Surrogate-model predictions

Q: What does ML-predicted hybrid DFT (HSE06) give for a beryllium atom occupying a hafnium lattice site next to a missing oxygen atom in Hf1 O2 [Pca21]?
A: The binding energy (positive = bound) for Be_Hf[−2] + V_O[+1] → (Be_Hf-V_O)[−1] is 1.2 eV.